About these data: all values are estimated by a machine-learned model of the named method and are neither calculated nor measured. Some random noise has been added.

Our ML-r2SCAN estimate of the interface segregation energy (lowest-energy interface site minus semiconductor bulk site) for an interstitial C atom at the interface that SiGe(110) forms with Ru2Si (remark: an idealized interface) is about -1.1 eV.
At the ML-HSE06 level, the incremental binding energy (separate cluster and interstitial minus the combined complex, all neutral) for a cluster of one Te substituted next to a vacancy in Ge with Cu at an interstitial site attached is 3.2 eV.
ML-HSE06 | Hf occupying one In site as a nearest neighbour of Y substituting for In in bixbyite In2O3 | neutral-pair binding energy | about 0.62 eV
We report the ML-r2SCAN relaxed adhesion energy (work per area to split the interface, minimized over which surface keeps the impurity) for W(110) on fluorite-type CaF2(111) with F at a coverage of 0.91 ML where the two meet (remark: not checked against measurements) as about 0.11 J/m2.
Turning to the Na_i defect sitting between the amorphous Zr0.9Al0.1O1.95 film and the Si(001) surface (remark: an idealized interface; a learned potential made the glass), the ML-r2SCAN interfacial segregation energy (energy at the preferred interface site, taking the semiconductor interior as zero) amounts to -3.1 eV.
As for a substitutional F atom immediately neighbouring a single Mo interstitial in germanium, the neutral binding energy (referenced to the two isolated neutral defects, positive if pairing is favoured) with ML-HSE06 comes out at about 2.57 eV.
For In(101) bonded to sinoite-type Si2N2O(010) with B at an areal density of 10.5 nm^-2 in between (remark: this method failed its lab check), the ML-r2SCAN+rVV10 relaxed work of separation (cost per unit area of detaching the film, with the impurity on the more favourable face) is 0.93 J/m².
The value we adopt for the ML-r2SCAN+rVV10 relaxed work of adhesion of Cu(001) in contact with rock salt-type TaN(001) across an interface containing 6.2 S atoms per square nanometre (remark: this method has passed no lab check, and failed one on pairs that react) is 1.4 J/m².
The ML-r2SCAN+rVV10 prediction for the work of adhesion (energy per area to part the interface into relaxed surfaces, leaving the impurity where the energy is lower) of the Pt(001)-on-orthorhombic perovskite-type NaTaO3(120) interface carrying 2.7e14 B atoms per square centimetre (remark: this method failed a lab check: a work of adhesion's change between two substrates) is 1.1 J/m2.
For a vacancy decorated with one Te and two Be on adjacent substitutional sites in Ge (Fd-3m), the total complex binding energy (summed formation energies of the neutral constituents minus that of the neutral cluster) expected from ML-HSE06 is about 4.05 eV.
Entry for Pt(001) on C54-type TiSi2(001) with 10.2 atoms/nm² of N between them (remark: not checked against measurements): ML-r2SCAN relaxed separation work (lower of the values for leaving the impurity on the film or on the substrate) = 2.1 J/m².
In this work, the pair binding strength (energy by which the neutral pair lies below its separate neutral constituents) for a complex of the Zr interstitial and the Au-on-Ga substitution at nearest-neighbour separation in In0.5Ga0.5As, with In and Ga in alternate (001) planes (the real alloy is mostly random) at the ML-HSE06 level is 2.1 eV.
Question: For S on the Ge sublattice at the interface that Ge(001) forms with C49-TiSi2 (C49) (remark: an idealized interface), what is the best-site segregation energy in ML-r2SCAN? Answer: -3.4 eV.
Q: What is the ML-HSE06 overall binding energy for a dopant-vacancy complex of composition Ga3AsV in Si (Fd-3m) (remark: all defects neutral)? A: 5.76 eV.
The ML-HSE06 result for the binding energy (energy released when two neutral defects form a neutral pair) of germanium with substitutional F sitting right next to interstitial Cr is 2.1 eV.
Note on Ru(0001) bonded to X2 oxyorthosilicate-type Y2SiO5(-111) with a sheet density of 2.6e14 Mn atoms per cm² in between (remark: this method failed a lab check: a work of adhesion's change between two substrates): work of separation after relaxation with ML-r2SCAN+rVV10 is 1.5 J/m2.
The value we adopt for the ML-r2SCAN+rVV10 relaxed separation energy per unit area of the Ru(0001)/baddeleyite-type HfO2(111) interface after the addition of 0.50 ML of O (remark: this method failed a lab check: a work of adhesion's change between two substrates) is about 1.07 J/m².
Modelling 4H-SiC containing Na on the Si sublattice and Br substituting for C as nearest neighbours (remark: all defects neutral) with ML-HSE06, one finds that the binding energy is about 5.2 eV.
